Bi15AuO8F32 in P1; ML-r²SCAN+rVV10; hole DOS mass m_dh 10.4 mₑ
Zr2Co3Sn in P6_3/mmc; ML-r²SCAN; solar absorptance of an opaque sample 41.4 %